Surrogate-model predictions

When I4/mmm TiH2(112) on P4/mmm NbRu(101) is calculated with ML-estimated r2SCAN+rVV10, the work of separation is 4.01 J/m².